Bi$_{2}$Ag$_{3}$Cs$_{3}$ (R-3m) by ML-r2SCAN+rVV10 => hole effective mass 0.89 mₑ
VZrGaBi$_{2}$O$_{9}$ (P2$_{1}$/c) by ML-DFT (r2SCAN) => hole effective mass 2.48 mₑ